Surrogate-model predictions

Task: estimate the ML-r²SCAN+rVV10 result for Au (001) on KCl (001) (rock salt type) (remark: this method failed a lab check: a work of adhesion's change between two substrates).
Answer: work of separation 0.42 J/m^2

Q: What does ML-r²SCAN+rVV10 give for P63/mmc Hf(10-11) on R-3m YOF(0001) (remark: this method failed a lab check: work of separation)?
A: The work of separation is 0.93 J/m^2.

Task: estimate the ML-r²SCAN+rVV10 result for orthorhombic Y4C5 (010) grown on rhombohedral YI3 (0001) (remark: this method failed a lab check: work of separation).
Answer: work of separation 0.46 J/m^2

Task: estimate the ML-r²SCAN+rVV10 result for Pm-3m YPt3(100) on F-43m CdS(110) (remark: this method failed a lab check: work of separation).
Answer: work of separation 1.67 J/m^2

Q: What does ML-r²SCAN+rVV10 give for Cmcm TiSi2(010) on Im-3m Na(100)?
A: The work of separation is 1.26 J/m^2.

Task: estimate the ML-r²SCAN+rVV10 result for palmierite-type Ba3V2O8 (01-12) grown on orthorhombic PrScO3 (100).
Answer: work of separation 1.23 J/m^2

Q: What does ML-r²SCAN+rVV10 give for cubic IrP3 (100) grown on tetragonal Rb2HgO2 (001)?
A: The work of separation is 0.29 J/m^2.

Q: What does ML-r²SCAN+rVV10 give for fcc Cu (111) grown on anti-ThCr2Si2-type Gd2BiO2 (001)?
A: The work of separation is 2.47 J/m^2.